Estimates for ideal, clean interfaces

| compound | theory | remark | ideal work of separation (W_sep) [J m⁻²] |
|---|---|---|---|
| P-6m2 MoC (11-20)/R-3m SrZrN2 (10-14) stack | ML-estimated r²SCAN+rVV10 | this method failed a lab check: work of separation | 1.62 |
| Fm-3m CoSi2 (110)/Cmcm DyCl3 (021) stack | ML-estimated r²SCAN+rVV10 | this method failed a lab check: work of separation | 0.45 |
| Fd-3m LaRu2 (111)/Pm-3m KMgF3 (100) stack | ML-estimated r²SCAN+rVV10 | this method failed a lab check: work of separation | 0.63 |
| Im-3m Ir3Ge7 (100)/I4/mmm Ba2PbO4 (001) stack | ML-estimated r²SCAN+rVV10 | this method failed a lab check: work of separation | 1.72 |